Estimated by a model fitted to DFT

Within ML-estimated HSE06, Cl on C's site next to S on C's site in 3C-SiC in F-43m is found to have a pairing energy ((Cl(C)-S(C))^2+ formed from Cl(C)^+ + S(C)^2+ + e⁻, energy released on pairing) of -0.28 eV.
Within ML-predicted HSE06, Se on O's site next to interstitial Cr in HfO2 in Pca21 is found to have a pairing energy ((Se(O)-Cr(i))^5+ formed from Se(O)^2+ + Cr(i)^3+, energy released on pairing) of -0.63 eV.